Compound  Symmetry  Method  Electron polaron binding [meV]
Rb2BeO2  Pbcn  ML-r2SCAN meta-GGA  132
Pb2IClF2  P-1, #2  ML-r²SCAN+rVV10 and r²SCAN  77
CdMgO2  I41/amd, #141  ML-r2SCAN meta-GGA  85
RbPrSe2O8  P-1, #2  ML-r2SCAN meta-GGA  148
CH3Cl3S  P21/c, #14  ML-r²SCAN+rVV10 and r²SCAN  98
SnCrCuS3  Pnma, #62  ML-r²SCAN+rVV10 and r²SCAN  27
HfH11C19SNF6  P21/c, #14  ML-r²SCAN+rVV10 and r²SCAN  96
WMg2CaN4  Pmn21, #31  ML-r2SCAN meta-GGA  133